Estimates for ideal, clean interfaces

* tetragonal WB(001) grown on orthorhombic W2C(111): ML-r²SCAN+rVV10 ideal work of separation 4.3 J/m2